Output of a DFT surrogate for materials that may not exist (not first-principles results)

- Li6Gd2CrN6 (P-31m): ML-r2SCAN meta-GGA electron density of states mass 2.62 m_e
- LaScO3 (Cmcm, orthorhombic): ML-HSE06 hybrid DFT estimated least direct gap with spin-orbit coupling 4.94 eV